Machine-learning estimates, not calculations

* bixbyite In2O3 [Ia-3], complex of an extra, interstitial chlorine atom and a fluorine interstitial: ML-estimated HSE06 (remark: shallow levels aren't counted) location of ε(+1/0) above the valence band edge 0.59 eV
* beta-Ga2O3, Mo on Ga's site next to Zr on Ga's site: surrogate HSE06 (remark: shallow levels aren't counted) transition level for +3/+2 relative to the VBM 1.7 eV
* wurtzite ZnO, arsenic in place of one oxygen atom paired with a carbon atom occupying a zinc site: ML-estimated HSE06 (remark: shallow levels aren't counted) (+2/+1) level measured from the valence band maximum 0.51 eV
* C [Fd-3m], K at an interstitial site as a nearest neighbour of Si substituting for C: ML-HSE06 (remark: shallow levels aren't counted) thermodynamic +1/-1 level above the valence band 5.27 eV
* crystalline InGaZnO4, with Ga and Zn ordered in rows, Mn occupying one Ga site and the Zr_Zn substitutional defect side by side: surrogate HSE06 (remark: shallow levels aren't counted) transition level above valence band (+3/+2) 0.49 eV
* monoclinic HfO2, P_O-Ta_Hf complex: estimated HSE06 (remark: shallow levels aren't counted) thermodynamic charge transition level (+6/+4) from the valence band 1.66 eV
* wurtzite AlN, one I atom in place of a host N atom as a nearest neighbour of one Ca atom in place of a host Al atom: ML-HSE06 (remark: shallow levels aren't counted) +1/-1 thermodynamic level (from VBM) 4.88 eV
* 4H-SiC, complex of aluminum at a silicon site and palladium replacing a carbon atom: ML-predicted HSE06 (remark: shallow levels aren't counted) ε(-1/-2) above the valence band maximum 2.58 eV
* silicon, single S atom replacing Si next to Mn at an interstitial site: estimated HSE06 (remark: shallow levels aren't counted) +1/0 level relative to the VBM 1.03 eV
* θ-Al2O3 [C2/m], carbon on the aluminum site next to tungsten replacing an aluminum atom: ML-predicted HSE06 (remark: shallow levels aren't counted) position of the 0/-1 level above the VBM 4.96 eV
* 2H-WSe₂, defect pair of Nb on the W site and interstitial vanadium: ML-hybrid DFT (HSE06) (remark: shallow levels aren't counted) donor level (+1/0) above E_v 1.24 eV
* beta-Si3N4 [P63/m], Fe_Si-Mg_Si complex: ML-predicted HSE06 (remark: shallow levels aren't counted) thermodynamic -3/-4 level above the valence band 4.93 eV
* cubic BN, substitutional Ni on the B site with Lu at a site normally held by B as its nearest neighbour: surrogate HSE06 (remark: shallow levels aren't counted) ε(0/-1) above the valence band maximum 1.99 eV
* rutile GeO2 [P42/mnm], nearest-neighbour configuration of N occupying one O site and the Zr_Ge substitutional defect: ML-HSE06 (remark: shallow levels aren't counted) transition level above valence band (+3/0) 0.52 eV
* hexagonal La2O3 [P-3m1], extra, interstitial Na atom beside substitutional P on the La sublattice: ML-HSE06 (remark: shallow levels aren't counted) -1/-2 thermodynamic level (from VBM) 4.5 eV
* sinoite (Si2N2O), As on O's site next to N on O's site: surrogate HSE06 (remark: shallow levels aren't counted) transition level above valence band (+3/+2) 0.08 eV
* cubic Y2O3 [Ia-3], Mg-on-Y substitution adjacent to substitutional Zn on the Y site: ML-predicted HSE06 (remark: shallow levels aren't counted) 0/-1 level, VBM-referenced 1.47 eV
* Hf0.5Zr0.5O2 in hafnia's polar orthorhombic form, with Hf and Zr in alternate (001) planes, N on O's site next to P on Zr's site: ML-HSE06 (remark: shallow levels aren't counted) 0/-2 level relative to the VBM 4.66 eV
* cuprite Cu2O, complex of substitutional C on the O sublattice and W replacing a Cu atom: estimated HSE06 (remark: shallow levels aren't counted) +1/0 level, VBM-referenced 0.15 eV
* zinc-blende InP, 1NN complex of Ti on the In sublattice with the P vacancy: ML-HSE06 (remark: shallow levels aren't counted) +2/+1 charge-state transition energy above the VBM 0.49 eV
* zinc-blende SiGe [F-43m], Sn in place of one Ge atom paired with a missing Si atom, an ordered alloy: estimated HSE06 (remark: shallow levels aren't counted) 0/-1 level, VBM-referenced 0.44 eV
* cubic CeO2, W substituting for Ce and an extra F atom between lattice sites side by side: surrogate HSE06 (remark: shallow levels aren't counted) thermodynamic +1/0 level above the valence band 2.84 eV
* cubic Sc2O3, nearest-neighbor pair of a Li atom at an interstitial site and Nb substituting for Sc: ML-estimated HSE06 (remark: shallow levels aren't counted) ε(0/-1) referenced to the valence band edge 5.31 eV
* monoclinic ZrO2, Ga on Zr's site next to interstitial Li: ML-predicted HSE06 (remark: shallow levels aren't counted) ε(+1/0) − E_V 0.57 eV
* rutile SnO2, nearest-neighbor pair of Y substituting for Sn and substitutional P on the O sublattice: ML-estimated HSE06 (remark: shallow levels aren't counted) thermodynamic charge transition level (+5/+4) from the valence band 0.62 eV
* anatase TiO2 [I41/amd], N on O's site next to Si on Ti's site: ML-predicted HSE06 (remark: shallow levels aren't counted) (+7/+5) level measured from the valence band maximum 1.37 eV
* HfSiO4 [I41/amd], one Y atom in place of a host Si atom with the As_Hf substitutional defect as its nearest neighbour: ML-HSE06 (remark: shallow levels aren't counted) E(-2/-4) − E_VBM 6.22 eV
* rock-salt MgO, In_Mg substitutional defect adjacent to the O monovacancy: surrogate HSE06 (remark: shallow levels aren't counted) transition level above valence band (+2/+1) 2.37 eV
* zinc-blende ZnS, Nb on Zn's site next to interstitial K: surrogate HSE06 (remark: shallow levels aren't counted) ε(+1/0) above the valence band maximum 2.52 eV
* wurtzite GaN, V_N-K_i complex: surrogate HSE06 (remark: shallow levels aren't counted) transition level above valence band (+2/+1) 2.35 eV
* germanium, complex of a Lu_Ge substitution and S in place of one Ge atom: ML-HSE06 (remark: shallow levels aren't counted) transition level above valence band (+1/0) 0.52 eV
* zinc-blende GaP [F-43m], one Mn atom in place of a host Ga atom immediately neighbouring Hf at a site normally held by Ga: ML-HSE06 (remark: shallow levels aren't counted) transition level for 0/-1 relative to the VBM 1.85 eV